Machine-learning estimates for known or invented materials:

We ran ML-r²SCAN with HSE06's shift on amorphous scandium-arsenic-tellurium-sulfur (24 at.% Sc, 33 at.% As, 29 at.% Te and 14 at.% S) (remark: a learned potential made the glass; this method failed a lab check) and found that its predicted E_g (Tauc) is 1.24 eV.